Estimates, from a fitted model

For each compound: ML-estimated IP [electron volts]; ML-estimated atomic volume [Å³/atom]; ML-estimated band gap energy [eV]
Li<sub>0.54</sub>K<sub>0.06</sub>Ge<sub>2</sub>As<sub>2</sub> = 4.78 23.2 1.4
TaSeBr<sub>3</sub> = 6.42 28.9 1.5
Sc3GeI11 = 6.39 38.8 2.4
ZrS<sub>0.09</sub>Se<sub>1.91</sub> = 6.24 24.9 1.1
CrInTlPSe<sub>6</sub> = 5.74 26.1 1.3
Ag<sub>1.85</sub>Tl<sub>0.15</sub>SnSe<sub>3</sub> = 5.81 26.4 0.9
SrBe<sub>2</sub>As<sub>2</sub> = 4.07 18.95 1.4
Ba<sub>6</sub>TiZn<sub>4</sub>As<sub>8</sub> = 3.46 27.8 0.68